{"formula": "silver indium sulfide", "sg": "I-42d", "case": "strontium dopant on a silver site", "xc": "ML-HSE06", "remark": "further charges may be stable", "transition level ε(+/0) measured from the VBM [eV]": 1.45}
{"formula": "(121)-oriented Cu₅Pt₄Zn surface", "sg": "P4/m", "xc": "ML-r²SCAN", "vacuum work function [eV]": 5.09}
{"formula": "amorphous Ta56N25B19", "xc": "ML-r²SCAN", "remark": "a learned potential made the glass", "material density [g cm⁻³]": 13.86}
{"formula": "Ba₂CuMgMn₂F₁₄", "sg": "P-1", "xc": "ML-r2SCAN+U", "predicted E_gap [eV]": 1.58}
{"formula": "(11-20)-oriented CaMgAg surface", "sg": "P-62m", "xc": "ML-r²SCAN", "E_surf [J m⁻²]": 0.75}
{"formula": "Zr₃Ru₂Ga₄", "sg": "C2/m", "xc": "ML-r²SCAN", "Drude plasma energy ħΩ_p [eV]": 2.93}
{"formula": "ZrMo3Se6I2", "sg": "P63/mmc", "case": "(0001) surface", "xc": "ML-r2SCAN+rVV10", "E_surf [J m⁻²]": 0.15}
{"formula": "monolayer Bi2Te3 on CoSi2(110)", "xc": "ML-r2SCAN+rVV10", "work per unit area to rigidly separate the interface [J m⁻²]": 1.11}
{"formula": "Tl₂Hg₃Se₄", "sg": "Ibam", "xc": "ML-HSE06", "high-frequency dielectric constant": 8.9}
{"formula": "Tb5Ag19Se12", "sg": "P-62m", "xc": "ML-r²SCAN", "Drude plasma energy ħΩ_p [eV]": 1.35}
{"formula": "Pt", "sg": "Fm-3m", "case": "dilute Pd solute", "xc": "ML-r²SCAN", "ΔH_sol (elemental solute reference) [eV]": -0.21}
{"formula": "(101)-oriented Sc₄RhIr surface", "sg": "C2/c", "xc": "ML-r²SCAN", "vacuum work function [eV]": 3.37}